Values estimated by a neural network for possibly hypothetical materials

When amorphous As32Ge13S39Se16 is calculated with ML-r²SCAN+D3 (remark: a learned potential made the glass), the form. energy is -0.11 eV per atom.

When amorphous Si0.52B0.38Ba0.05Zr0.05O0.88N0.587 is calculated with ML-r²SCAN+rVV10 (remark: a learned potential made the glass), the Young's modulus is 91 GPa.